ML-r2SCAN predicts that Hf3TiZn2 in P4mm has a states at the Fermi level of 0.8 per eV per atom.